Crystal & Space group & System & Method & Swap energy ΔE$_{swap}$ for two nearby atoms [eV] \\
\hline
BaYV2N5 & P4/nmm & V and Y on each other's sites, charge: 0 & ML-r²SCAN+U & 4.4 \\
PSe$_5$ & Cmcm & Se and P on each other's sites, charge: 0 & ML-r²SCAN+rVV10 & 1.2 \\
CHfMn & P$\bar{6}$2m & C and Mn on each other's sites, charge: 0 & ML-DFT (r2SCAN) & 5.6 \\
Cd$_7$Hg$_3$Te$_{12}$ & P4/mbm & Cd and Hg on each other's sites, charge: 0 & ML-r²SCAN+rVV10 & 0.0 \\
InScZnZr & P4/mmm & In and Sc on each other's sites, charge: 0 & ML-DFT (r2SCAN) & 1.3 \\
Ca12Ac3Si4Ir3W2 & R3m & Ca and Ir on each other's sites, charge: 0 & ML-DFT (r2SCAN) & 2.4 \\
GeSe (germanium(II) selenide) & P6$_3$/mmc & Ge and Se on each other's sites, charge: 0 & ML-r²SCAN+rVV10 & 1.9 \\
Cu3Hf & P63/mmc & Cu and Hf on each other's sites, charge: 0 & ML-DFT (r2SCAN) & 1.5 \\
CaO$_3$Os & Pn$\bar{3}$ & Ca and Os on each other's sites, charge: 0 & ML-DFT (r2SCAN) & 3.0 \\
NbRuP & P-62m & Ru and Nb on each other's sites, charge: 0 & ML-DFT (r2SCAN) & 1.7 \\
Mn2Ni2Si & P-3m1 & Ni and Si on each other's sites, charge: 0 & ML-DFT (r2SCAN) & 1.0 \\
AgGaTe$_2$ (silver gallium ditelluride) & I$\bar{4}$2d & Ag and Ga on each other's sites, charge: 0 & ML-DFT (r2SCAN) & 1.1 \\
CuNi$_4$S$_8$ & F$\bar{4}$3m & Cu and S on each other's sites, charge: 0 & ML-r²SCAN+rVV10 & 2.3 \\
F$_7$LaTi & P2$_1$ & F and Ti on each other's sites, charge: 0 & ML-DFT (r2SCAN) & 6.4 \\
CoSc$_2$Si$_2$Sn & C2/m & Co and Si on each other's sites, charge: 0 & ML-DFT (r2SCAN) & 1.8 \\
FeLaSi$_2$ & Cmcm & Fe and Si on each other's sites, charge: 0 & ML-DFT (r2SCAN) & 1.4 \\
Th6Cd23 & Fm-3m & Cd and Th on each other's sites, charge: 0 & ML-DFT (r2SCAN) & 1.4 \\
ReSi$_4$Ta & P4/mmm & Re and Si on each other's sites, charge: 0 & ML-DFT (r2SCAN) & 3.9 \\
BC$_2$LiO$_6$ & C2 & Li and B on each other's sites, charge: 0 & ML-DFT (r2SCAN) & 1.9 \\
SiSnTi$_2$ & P2$_1$/m & Sn and Si on each other's sites, charge: 0 & ML-DFT (r2SCAN) & 0.6 \\
Cs$_2$MnO$_4$ (cesium manganate(VI)) & Pnma & Mn and Cs on each other's sites, charge: 0 & ML-r²SCAN+U & 4.8 \\
Cs$_2$HgSe$_4$Sn & P4$_2$/mcm & Hg and Cs on each other's sites, charge: 0 & ML-r²SCAN+rVV10 & 2.2 \\
HfMnSb & Pnma & Mn and Hf on each other's sites, charge: 0 & ML-DFT (r2SCAN) & 1.6 \\
In$_{12}$Ru$_4$Y$_3$ & Cmce & Ru and In on each other's sites, charge: 0 & ML-DFT (r2SCAN) & 1.5 \\